Compound & Space group & Theory & Remark & Result \\
\hline
Al2O14P2Si3 & No. 58 & ML-DFT-r2SCAN & - & predicted bandgap 5.94 eV \\
glassy TiO2–In2O3–GeO2 (64.8 mol% TiO2, 11.7 mol% In2O3, 23.5 mol% GeO2) & - & ML-DFT-r2SCAN & a learned potential made the glass & ε(0) 19.6 \\